A fitted model's guesses.

ML-DFT (r2SCAN) run on Ni₇Y₂LaGe₈ in #71 finished: estimated Eg = 0.00 eV
ML-DFT (r2SCAN) run on In₇SnAs₈Pd₈ in #194 finished: estimated Eg = 0.00 eV
ML-DFT (r2SCAN) run on CrMgYS₄ in #74 finished: estimated Eg = 1.71 eV
ML-r2SCAN+rVV10 run on Pt₂Sn₄InLuBa₂ in #225 finished: estimated Eg = 0.00 eV